- amorphous Si56Sr38Y6 oxide: ML-r2SCAN+rVV10 (remark: a learned potential made the glass) Young's modulus 66 GPa
- Ba3Sc3Zn11Au11 (space group Immm): ML-r2SCAN phonon-limited resistivity at 300 K 59 μΩ cm
- Ga3PdIn4 (space group P4/mmm): ML-r2SCAN bulk modulus 60 GPa
- Ca2Si7O16 (space group P-4b2), (100) surface, from the bulk band edges: ML-HSE06 ionization energy 8.75 eV
- Mo4TlRb3Cs8F24 (space group P-31m), (2-1-11) face: ML-r2SCAN ionization energy 3.20 eV
- RhBi/SiGe (100) Schottky junction: ML-r2SCAN interface energy -0.28 J/m²
- crystalline Hf3AlN4 on top of Al2O3, with 7 interfacial O atoms per nm²: ML-r2SCAN (remark: a learned potential made the glass; this method failed a lab check) effective work function 4.35 eV
- amorphous Si62Ca13B13Al12 oxide: ML-r2SCAN+rVV10 (remark: a learned potential made the glass) density 2.38 g/cm³
- orthorhombic ZrPtGe (100) on tetragonal ZnF2 (100): ML-r2SCAN+rVV10 with HSE06 band edges (remark: this method failed a lab check) electron barrier 0.69 eV
- AlGa7O12 (space group P-1), substitutional Ce impurity at the Ga site, in the growth that favours it most: ML-r2SCAN with HSE06 band edges (remark: further charges may be stable) formation energy with Fermi level in mid gap 1.23 eV
- KTaxSb1−xO3 (x = 0.75)/LaScO3 heterojunction on a (001) SrTiO3 substrate: an ML model of a dielectric-dependent hybrid+SOC (remark: this method failed a lab check) hole barrier from the first layer into the second -0.57 eV
- CuTm2La2GeTe5 (space group I4_1/amd), (001) face: ML-r2SCAN surface energy 0.36 J/m2
- Ta (111)/monolayer WSi2N4 junction: ML-r2SCAN+rVV10 with HSE06 band edges (remark: this method failed a lab check) electron barrier 0.15 eV
- ZnCs3Cl5 (space group I4/mcm): ML-r2SCAN and r2SCAN+rVV10 static dielectric constant 6.17
- MnGdGe2O7 (space group Cmme), at 300 K: ML-r2SCAN+U isotopically pure lattice thermal conductivity 7.1 W/(m K)
- Pb (100)/monolayer GaS junction: ML-r2SCAN+rVV10 unrelaxed work of separation 0.25 J/m²
- Sb8Se9S3 (space group P-1): ML-HSE06 predicted band gap 1.50 eV
- Al11Zr4Sc9 (space group Cmmm): ML-r2SCAN shear modulus 56 GPa
- potassium ferrite (KFeO2) (space group P6_3/mmc), (10-11) face, from the bulk band edges: ML-HSE06 ionization energy 3.95 eV
- AlP/AlxGa1−xP (x = 0.3125) heterojunction on a (110) Ge substrate: ML-HSE06+SOC (remark: this method failed a lab check) electron barrier from the first layer into the second 0.28 eV
- Y3Co2Cu3Sb3P2 (space group P63/mmc): ML-r2SCAN predicted band gap 0.00 eV
- pyrochlore Pt2Nd2O7: ML-r2SCAN+rVV10 shear modulus 90 GPa
- Ca2MgCu3 (space group R-3m), (0001) surface: ML-r2SCAN adsorption energy of CH3 by r2SCAN 0.23 eV
- Pt3Sn (111)/monolayer GaTe junction: ML-r2SCAN+rVV10 with HSE06 band edges (remark: this method failed a lab check) electron barrier 0.75 eV